Machine-learning estimates, not calculations

HfO2 (P21/c), N_i migration, monoclinic, -1 charge state; ML-estimated r²SCAN; migration barrier 1.91 eV
CSi (P63mc), Zn_i migration, 4H, +1 charge state; ML-r²SCAN; migration barrier 1.08 eV